Rough figures, taken from calculations and perturbed at random

ordered zinc blende GeSi, interstitial Al diffusion, +1 charge state by approximate HSE (remark: At the highest saddle the closed shell isn't the lowest electronic state; If the spin changes on the way, to 2 unpaired electrons, the barrier in r2SCAN could be as low as 1.22 eV) → 3D migration energy barrier Em 1.31 eV
BN in F-43m, vacancy–C complex (V_B–C_N) by approximate HSE (remark: C_N–v_B(+1) can rearrange into a lower defect; C_N–v_B can rearrange into a lower defect) → trap level Et − Ev (+/0) -0.01 eV
monoclinic ZrO2 in P21/c, La on Zr's site next to interstitial F by approximate HSE (remark: the host may rearrange around La_Zr–F_i(0)) → trap level Et − Ev (0/2-) 2.18 eV
Si, O–Ge complex (O_i–Ge_Si) by approximate HSE → pairing energy (positive = bound) for neutral pair from neutral constituents 0.05 eV
β-Ga2O3, Zn–Li complex (Zn_Ga–Li_Ga) by approximate HSE → trap level Et − Ev (-/2-) 2.71 eV
baddeleyite-type HfO2, S–Nb complex (S_O–Nb_Hf) by approximate HSE (remark: a level of Nb_Hf–S_O may be missing) → pairing energy (positive = bound) for (Nb_Hf–S_O)⁵⁺ formed from Nb_Hf⁺ + S_O⁴⁺ -0.66 eV
GaInO4Zn in P2/m, Sn–F complex (Sn_In–F_O), ordered mixed crystal by approximate HSE (remark: at or just beyond a band edge in HSE06) → trap level Et − Ev (2+/0) 3.16 eV
O4SiZr in I41/amd, La–Al complex (La_Zr–Al_Si) by approximate HSE → pairing energy (positive = bound) for (Al_Si–La_Zr)²⁻ formed from Al_Si⁻ + La_Zr⁻ -0.19 eV